Surrogate-model predictions

compound, symmetry, case, theory, remark, result
hexagonal La2O3, P-3m1, nearest-neighbour configuration of one Te atom in place of a host O atom and Hf occupying one La site, estimated HSE06, -, "complex binding energy, Hf_La(+1) + Te_O(+6) → Hf_La–Te_O(+7) 0.4 eV"
alpha-quartz GeO2, -, nearest-neighbor pair of a Fe interstitial and Be at a Ge site, ML-predicted HSE06, shallow levels aren't counted, (+1/0) level measured from the valence band maximum 1.88 eV
monoclinic ZrO2, -, nearest-neighbour configuration of the Sn_Zr substitutional defect and a single Y atom replacing Zr, surrogate HSE06, -, binding energy (Fermi level at the host's own trapped hole's level) 0.19 eV
α-Al2O3, -, Mg occupying one Al site and Sc on the Al sublattice side by side, surrogate HSE06, shallow levels aren't counted, location of ε(+2/+1) above the valence band edge 0.04 eV
wurtzite GaN, -, complex of interstitial C and Y substituting for Ga at nearest-neighbour separation, ML-estimated HSE06, shallow levels aren't counted, 0/-1 charge-state transition energy above the VBM 2.82 eV
tetragonal SrTiO3, -, +1 state of In in interstitial configuration, ML-predicted r2SCAN, -, migration enthalpy 1.09 eV
α-quartz SiO2, -, Fe_Si-Hf_Si complex, ML-predicted HSE06, -, binding energy when E_F lies at mid-gap -0.01 eV
zircon-type HfSiO4, -, nearest-neighbor pair of a Cu interstitial and W at a Hf site, surrogate HSE06, -, binding energy (positive if they attract) (between neutral defects) 2.2 eV
CuAu-I ordered InGaAs2, P-4m2, "Al_In-Li_Ga pair, an ordered alloy", estimated HSE06, shallow levels aren't counted, transition level above valence band (0/-1) 0.06 eV
MoS2, P63/mmc, "Ni_int [+1], bulk 2H", ML-predicted r2SCAN, -, hopping barrier for long-range diffusion 0.72 eV
zinc-blende ZnTe, -, P on Te's site next to Sn on Zn's site, ML-estimated HSE06, -, binding energy (positive if they attract) (between neutral defects) 1.49 eV
bulk hexagonal BN, -, substitutional molybdenum on the boron sublattice paired with titanium on the boron site, ML-predicted HSE06, shallow levels aren't counted, transition level above valence band (0/-1) 4.4 eV
C-type Sc2O3, -, B_Sc substitutional defect directly beside the Cl-on-O substitution, ML-predicted HSE06, -, binding energy at E_F = the conduction band's bottom 1.89 eV
zinc-blende InP, -, substitutional Ta on the In site as a nearest neighbour of O at an interstitial site, ML-predicted HSE06, -, binding energy evaluated at the conduction band's bottom 0.36 eV
monoclinic HfO2, P21/c, Be on Hf's site next to interstitial H, estimated HSE06, shallow levels aren't counted, energy of the -1/-3 transition below the conduction band bottom 0.87 eV
4H-SiC, -, Sc(i) in charge state +3, estimated HSE06, -, activation energy for migration 2.32 eV
zinc-blende ZnSe, -, first-neighbour pair formed by Al at a site normally held by Zn and Ba substituting for Zn, ML-HSE06, -, binding energy for E_F pinned at mid-gap 0.15 eV
fluorite CeO2, -, Hf replacing a Ce atom next to a H atom at an interstitial site, ML-estimated HSE06, -, binding energy for Hf_Ce(0) + H_i(0) → Hf_Ce–H_i(0) 0.32 eV
C, Fd-3m, complex of gold in place of one carbon atom and an oxygen atom occupying a carbon site, estimated HSE06, -, "energy lowering upon pairing, Au_C(-2) + O_C(0) → Au_C–O_C(-2) 4.66 eV"
"Hf0.5Zr0.5O2 in hafnia's polar orthorhombic form, with Hf and Zr in alternate (001) planes", -, mobile interstitial Lu [+3], surrogate r2SCAN, -, diffusion barrier 2.37 eV
wurtzite AlN, -, N atom at an interstitial site beside a Ba atom occupying an Al site, ML-predicted HSE06, -, binding energy (positive if they attract) (between neutral defects) 2.04 eV
silicon, -, 1NN complex of the Cr_Si substitutional defect with one N atom in an interstitial position, estimated HSE06, -, fixed-charge binding energy for Cr_Si(0) + N_i(0) → Cr_Si–N_i(0) 1.11 eV
c-In2O3, -, 1NN complex of a vacant In site with a vacant In site, ML-predicted HSE06, shallow levels aren't counted, +2/+1 charge-state transition energy above the VBM 0.59 eV
β-Ga2O3, -, Hf on Ga's site next to Nb on Ga's site, ML-estimated HSE06, -, binding energy with the Fermi level at the conduction band's bottom 0.14 eV
Si2N2O, Cmc21, Mo_Si-N_O pair, estimated HSE06, shallow levels aren't counted, transition level above valence band (0/-1) 3.79 eV
InGaZnO4, P2/m, "Si in place of one Ga atom beside K replacing a Ga atom, an ordered alloy", ML-estimated HSE06, -, binding energy for all-neutral constituents 2.8 eV
TaC, -, "In_C-V_C pair, rock-salt", surrogate r2SCAN, -, diffusion barrier 4.78 eV
TiO2, -, "mobile interstitial P in charge state +3, anatase", ML-estimated r2SCAN, -, hopping barrier for long-range diffusion 1.68 eV
zinc-blende GaAs, -, Cu_Ga-Ta_Ga pair, estimated HSE06, -, binding energy (attraction positive) for Cu_Ga(-2) + Ta_Ga(+2) → Cu_Ga–Ta_Ga(0) 1.13 eV
Y2O3, Ia-3, "diffusing Si interstitials, q = -2, bixbyite", ML-r2SCAN, -, migration barrier 1.54 eV
β-Si3N4, -, Lu on Si's site next to Mg on Si's site, estimated HSE06, -, binding energy (positive if they attract) (Fermi level at the valence band's top) 1.39 eV
diamond-cubic Ge, Fd-3m, first-neighbour pair formed by the Sb_Ge substitutional defect and an interstitial Cu atom, surrogate HSE06, -, binding energy with the Fermi level at the conduction band's bottom -0.11 eV